Estimated by a model fitted to DFT

We ran surrogate HSE06 hybrid DFT on C on Ge's site next to interstitial Be in zinc-blende SiGe [F-43m] (an ordered alloy) (remark: shallow levels aren't counted) and found that its (+2/+1) level's depth below the conduction band minimum is 1.06 eV.
We ran ML-estimated HSE06 hybrid DFT on a substitutional selenium dopant adjacent to a substitutional silver dopant (Se_Si–Ag_Si) in diamond cubic Si (remark: shallow levels aren't counted) and found that its (+2/+1) level's depth below the conduction band minimum is 1.12 eV.
We ran estimated HSE06 hybrid DFT on Al on Si's site next to Mn on C's site in 4H-SiC [P63mc] (remark: shallow levels aren't counted) and found that its (+2/+1) level's depth below the conduction band minimum is 2.35 eV.
We ran estimated HSE06 hybrid DFT on a nitrogen-on-oxygen substitution adjacent to a molybdenum-on-tin substitution (N_O–Mo_Sn) in rutile SnO₂ [P4₂/mnm, tetragonal] (remark: shallow levels aren't counted) and found that its (+2/+1) level's depth below the conduction band minimum is 1.9 eV.
We ran ML-estimated HSE06 hybrid DFT on interstitial manganese adjacent to the oxygen vacancy (Mnᵢ–V_O) in theta-Al₂O₃ (remark: shallow levels aren't counted) and found that its (+4/+3) level's depth below the conduction band minimum is 4.83 eV.
When a copper-on-gallium substitution adjacent to a silver-on-gallium substitution (Cu_Ga–Ag_Ga) in hexagonal GaN is calculated with ML-HSE06 hybrid DFT (remark: shallow levels aren't counted), the (−3/−4) level's depth below the conduction band minimum is 0.3 eV.
When a cadmium-on-silicon substitution adjacent to an aluminum-on-silicon substitution (Cd_Si–Al_Si) in low quartz (SiO₂) is calculated with ML-HSE06 hybrid DFT (remark: shallow levels aren't counted), the (+1/0) level's depth below the conduction band minimum is 7.2 eV.
We ran estimated HSE06 hybrid DFT on interstitial nickel adjacent to an aluminum-on-indium substitution (Niᵢ–Al_In) in bixbyite In₂O₃ [Ia-3, cubic] (remark: shallow levels aren't counted) and found that its (+2/+1) level's depth below the conduction band minimum is 0.46 eV.
We ran ML-predicted HSE06 hybrid DFT on C on N's site next to Zr on Si's site in Si2N2O [Cmc21] (remark: shallow levels aren't counted) and found that its (+2/+1) level's depth below the conduction band minimum is 6.54 eV.
We ran ML-predicted HSE06 hybrid DFT on In on Al's site next to Mn on Al's site in wurtzite AlN [P63mc] (remark: shallow levels aren't counted) and found that its (+2/+1) level's depth below the conduction band minimum is 4.94 eV.
When As on Ti's site next to interstitial C in rutile TiO2 [P42/mnm] is calculated with ML-HSE06 hybrid DFT (remark: shallow levels aren't counted), the (+2/+1) level's depth below the conduction band minimum is 0.9 eV.
When interstitial carbon adjacent to a silver-on-hafnium substitution (Cᵢ–Ag_Hf) in o-HfO₂ [Pca2₁, orthorhombic] is calculated with surrogate HSE06 hybrid DFT (remark: shallow levels aren't counted), the (−1/−3) level's depth below the conduction band minimum is 2.22 eV.
We ran ML-estimated HSE06 hybrid DFT on Al on Sn's site next to Be on Sn's site in α-SnO [P4/nmm] (remark: shallow levels aren't counted) and found that its (0/−1) level's depth below the conduction band minimum is 0.31 eV.
When a tantalum-on-zirconium substitution adjacent to a hafnium-on-zirconium substitution (Ta_Zr–Hf_Zr) in ZrSiO₄ [I4₁/amd, tetragonal] is calculated with surrogate HSE06 hybrid DFT (remark: shallow levels aren't counted), the (−1/−2) level's depth below the conduction band minimum is 0.17 eV.
We ran ML-HSE06 hybrid DFT on a molybdenum-on-tungsten substitution adjacent to a fluorine-on-sulfur substitution (Mo_W–F_S) in 2H-WS₂ (remark: shallow levels aren't counted) and found that its (+1/0) level's depth below the conduction band minimum is 0.91 eV.
We ran surrogate HSE06 hybrid DFT on Ca on Zn's site next to Cd on Zn's site in wurtzite ZnO [P63mc] (remark: shallow levels aren't counted) and found that its (+1/0) level's depth below the conduction band minimum is 2.19 eV.
We ran surrogate HSE06 hybrid DFT on interstitial sodium adjacent to interstitial lithium (Naᵢ–Liᵢ) in bixbyite Sc₂O₃ (remark: shallow levels aren't counted) and found that its (+2/0) level's depth below the conduction band minimum is 0.63 eV.
When a beryllium-on-hafnium substitution adjacent to a boron-on-hafnium substitution (Be_Hf–B_Hf) in HfSiO₄ [I4₁/amd, tetragonal] is calculated with ML-estimated HSE06 hybrid DFT (remark: shallow levels aren't counted), the (−2/−3) level's depth below the conduction band minimum is 5.14 eV.
When F on O's site next to Re on Ga's site in beta-Ga2O3 [C2/m] is calculated with ML-HSE06 hybrid DFT (remark: shallow levels aren't counted), the (+2/+1) level's depth below the conduction band minimum is 1.13 eV.
We ran ML-HSE06 hybrid DFT on a germanium-on-copper substitution adjacent to a barium-on-copper substitution (Ge_Cu–Ba_Cu) in Cu₂O [Pn-3m, cubic] (remark: shallow levels aren't counted) and found that its (+2/+1) level's depth below the conduction band minimum is 0.98 eV.
When a native germanium interstitial adjacent to a substitutional silver dopant (Geᵢ–Ag_Ge) in Ge-I is calculated with estimated HSE06 hybrid DFT (remark: shallow levels aren't counted), the (+1/0) level's depth below the conduction band minimum is 0.28 eV.
We ran ML-estimated HSE06 hybrid DFT on an antimony-on-boron substitution adjacent to a beryllium-on-boron substitution (Sb_B–Be_B) in BN [F-43m, cubic] (remark: shallow levels aren't counted) and found that its (0/−1) level's depth below the conduction band minimum is 1.32 eV.
We ran surrogate HSE06 hybrid DFT on a beryllium-on-indium substitution adjacent to a boron-on-indium substitution (Be_In–B_In) in cubic InP [F-43m, cubic] (remark: shallow levels aren't counted) and found that its (+1/−1) level's depth below the conduction band minimum is 1.28 eV.
We ran ML-predicted HSE06 hybrid DFT on a strontium-on-molybdenum substitution adjacent to a boron-on-molybdenum substitution (Sr_Mo–B_Mo) in 2H-MoS₂ [P6₃/mmc, hexagonal] (remark: shallow levels aren't counted) and found that its (−1/−2) level's depth below the conduction band minimum is 0.71 eV.
We ran surrogate HSE06 hybrid DFT on Cl on O's site next to interstitial vanadium (V, which isn't a vacancy) in monoclinic ZrO2 [P21/c] (remark: shallow levels aren't counted) and found that its (+4/+3) level's depth below the conduction band minimum is 3.02 eV.
When In on Be's site next to interstitial Ni in wurtzite BeO [P63mc] is calculated with ML-HSE06 hybrid DFT (remark: shallow levels aren't counted), the (−1/−2) level's depth below the conduction band minimum is 0.72 eV.
We ran ML-predicted HSE06 hybrid DFT on a barium-on-strontium substitution adjacent to a boron-on-strontium substitution (Ba_Sr–B_Sr) in tetragonal SrTiO₃ [I4/mcm, tetragonal] (remark: shallow levels aren't counted) and found that its (+2/+1) level's depth below the conduction band minimum is 2.99 eV.
We ran estimated HSE06 hybrid DFT on Se on As's site next to a vacancy of As in zinc-blende GaAs [F-43m] (remark: shallow levels aren't counted) and found that its (+2/0) level's depth below the conduction band minimum is 0.87 eV.
We ran ML-predicted HSE06 hybrid DFT on Al on C's site next to Sc on C's site in C [Fd-3m] (remark: shallow levels aren't counted) and found that its (0/−1) level's depth below the conduction band minimum is 1.64 eV.
When interstitial lithium adjacent to a lanthanum-on-cerium substitution (Liᵢ–La_Ce) in ceria (CeO₂) is calculated with surrogate HSE06 hybrid DFT (remark: shallow levels aren't counted), the (+1/0) level's depth below the conduction band minimum is 2.96 eV.